Neural-network predictions for real and hypothetical materials (not simulated directly).

ML-r2SCAN+rVV10 predicts that Ba2 Bi2 Sr1 [#164] has an effective mass of electrons in the (001) plane of 0.33 m₀. ML-DFT-r2SCAN predicts that Br2 Cu2 O5 Te2 [#81] has an effective mass of electrons in the (001) plane of 17.3 m₀. ML-r2SCAN+U gives Ga1 Gd1 O6 Te1 [#163] an effective mass of electrons in the (001) plane of 0.47 m₀. ML-DFT-r2SCAN gives alpha-Zr2N2S an effective mass of electrons in the (001) plane of 0.34 m₀. ML-DFT-r2SCAN predicts that Bi1 O14 Ti4 Y3 [#166] has an effective mass of electrons in the (001) plane of 1.80 m₀. ML-r2SCAN+rVV10 predicts that Ce3 Mo1 Rb4 S8 [#166] has an effective mass of electrons in the (001) plane of 1.47 m₀. ML-DFT-r2SCAN predicts that Cu2Zr7O16 [R-3] has an effective mass of electrons in the (001) plane of 13.4 m₀. ML-r2SCAN+rVV10 gives At2 Ca2 Te1 [#166] an effective mass of electrons in the (001) plane of 0.43 m₀. ML-DFT-r2SCAN predicts that B1 La1 Li2 S4 [#121] has an effective mass of electrons in the (001) plane of 0.54 m₀. ML-r2SCAN+U predicts that Ni2 O5 Y2 [#123] has an effective mass of electrons in the (001) plane of 0.70 m₀. ML-DFT-r2SCAN gives BaHfF6 [R-3m] an effective mass of electrons in the (001) plane of 1.23 m₀. ML-r2SCAN+U gives K2TiPuO6 [I4/mmm] an effective mass of electrons in the (001) plane of 3.1 m₀.